| compound | space group | method | −ε1/ε2 at 633 nm |
|---|---|---|---|
| ScFe2SiB | I4mm | ML-r2SCAN | 0.07 |